Output of a DFT surrogate for real and hypothetical materials

c-BN(110) with a NaF(100) overlayer was studied in ML-r²SCAN+rVV10 with HSE06 band edges, where its valence offset (film less substrate) equals -2.78 eV.